the barium platinum sulfide BaPt2S5 (C2/c, no. 15) was studied in ML-r2SCAN, where its cohesive energy E_c equals 4.51 eV per atom.

AlZnGa7Te7O (P1, no. 1) was studied in ML-r2SCAN+rVV10 shifted to the HSE06 gap, where its linear absorption coefficient (direct transitions, 589 nm) equals 7.6 per μm.

Within ML-r2SCAN, the lanthanum rhodium zinc germanide La2Rh4Zn3Ge (P-4m2, no. 115) is found to have an imaginary part of the interband dielectric function at 2 eV of 22.5.

Within ML-r2SCAN, intermetallic VMoIr2 (P4/mmm, no. 123) is found to have an abs. cross section per particle volume (small sphere in water, 700–1350 nm) of 4.12 μm²/μm³.

intermetallic Pd2CoGa (I4/mmm, no. 139) was studied in ML-r2SCAN, where its energy gain of the FM state over the most stable alternative spin configuration equals 13 meV per magnetic atom.

Within ML-r2SCAN, MgIrPdPt (F-43m) is found to have a fraction of daylight transmitted by a 10-nm-thick film of 21.1 %.

Within ML-r2SCAN with HSE06 band edges, Li on Cd's site in Cd3BeS4 (P-43m) (in the growth that favours it most) (remark: further charges may be stable) is found to have a formation energy at the VBM for charge state -1 of 1.53 eV.

Within ML-r2SCAN, CaMgAsH (P4/nmm, no. 129) is found to have an energy distance from the lowest conduction band to the next of 0.21 eV.